Approximate values from a learned model for possibly hypothetical materials

## Na15AlAg3TeI19 (R-3m)
ML-r2SCAN+rVV10 results
mean electron effective mass: 0.40 electron masses

## monoclinic C₁₄H₁₆N₂NiO₆ (P2₁/c)
ML-DFT (r2SCAN) results
mean electron effective mass: 7.1 electron masses

## YGaS3 (Cm)
ML-r2SCAN+rVV10 results
mean electron effective mass: 0.57 electron masses

## orthorhombic U₂SiO₈·2H₂O (Fddd)
ML-DFT (r2SCAN) results
mean electron effective mass: 27.4 electron masses

## C14H14FPb3O (P-1)
ML-r2SCAN+rVV10 results
mean electron effective mass: 1.76 electron masses

## rhombohedral Mg₂Zr₂(TeO₆)(BO₃)₂ (R3)
ML-DFT (r2SCAN) results
mean electron effective mass: 1.37 electron masses

## RbPaCl6 (R-3m)
ML-r2SCAN+rVV10 results
mean electron effective mass: 21.3 electron masses

## monoclinic KNdTe₂O₈ (C2/m)
ML-DFT (r2SCAN) results
mean electron effective mass: 0.63 electron masses

## PdSeS2O9 (P3c1)
ML-DFT (r2SCAN) results
mean electron effective mass: 6.6 electron masses

## rhombohedral ZnV₂IrO₆ (R3)
ML-r2SCAN+U results
mean electron effective mass: 5.3 electron masses

## trigonal Fr₃HF₂ (P-3m1)
ML-r2SCAN+rVV10 results
mean electron effective mass: 0.46 electron masses

## PbHfO4 (I41/a)
ML-DFT (r2SCAN) results
mean electron effective mass: 0.39 electron masses

## monoclinic MgBr₂·9H₂O (C2/c)
ML-r2SCAN+rVV10 results
mean electron effective mass: 0.45 electron masses

## TlPb2BiO4 (Cmm2)
ML-r2SCAN+rVV10 results
mean electron effective mass: 0.46 electron masses

## cubic Li₃Ni₅O₁₀ (F-43m)
ML-r2SCAN, without spin-orbit coupling, over all directions results
mean electron effective mass: 1.90 electron masses

## trigonal Cs₂BrBaCl₆ (P-3m1)
ML-r2SCAN+U+rVV10 results
mean electron effective mass: 6.4 electron masses

## cubic Cs₂TlRuCl₆ (Fm-3m)
ML-r2SCAN+rVV10 results
mean electron effective mass: 8.1 electron masses

## tetragonal Th₂Mg₆MnO₁₂ (I4₁/acd)
ML-r2SCAN+U results
mean electron effective mass: 8.5 electron masses

## monoclinic ScNbO₄ (P2/c)
ML-r2SCAN+rVV10 results
mean electron effective mass: 2.18 electron masses

## tetragonal Cs₅In(P₂Se₆)₂ (P4₂/m)
ML-r2SCAN+rVV10 results
mean electron effective mass: 0.86 electron masses

## monoclinic Rb₅KI₆ (C2/m)
ML-r2SCAN+rVV10 results
mean electron effective mass: 0.34 electron masses

## monoclinic Sr₃CoNbO₇ (Cm)
ML-r2SCAN+U results
mean electron effective mass: 0.76 electron masses

## C28H28Tb2O8 (P-1)
ML-r2SCAN+rVV10 results
mean electron effective mass: 6.4 electron masses

## monoclinic C₁₅H₁₄O₆ (P2₁)
ML-r2SCAN+rVV10 results
mean electron effective mass: 9.6 electron masses